| formula | symmetry | system | functional | electron band mass [m0] |
|---|---|---|---|---|
| Na2MgPa2FeO11 | F222 | - | ML-r2SCAN | 8.8 |
| LiCo2FeCr8S16 | R3m | - | ML-r2SCAN | 5.1 |
| FeMn2(BO3)2 | C2/m | - | ML-r2SCAN+U+rVV10 | 1.07 |
| ZnB2Te4 | P21/c | - | ML-r2SCAN | 0.65 |
| NOBrF4 | I4cm | - | ML-r2SCAN+rVV10 | 3.5 |
| C30H32N6O2 | P-1 | - | ML-r2SCAN+rVV10 | 6.4 |
| AlTaO4 | C2/m | - | ML-r2SCAN+U | 1.54 |
| RbMnCuB2S3 | I-4m2 | - | ML-r2SCAN | 0.65 |
| HfVSe3 (hafnium vanadium selenide) | Pnma | - | ML-r2SCAN | 1.20 |
| Mn2InHg7TeS6Cl7 | P-1 | - | ML-r2SCAN+rVV10 | 0.41 |
| MgZnGa8As8Se2 | R3m | carriers: electrons | ML-HSE06 with spin-orbit coupling where it matters, over all directions | 0.084 |
| Rb2AgSb (rubidium silver antimonide) | Cmcm | - | ML-r2SCAN+rVV10 | 0.39 |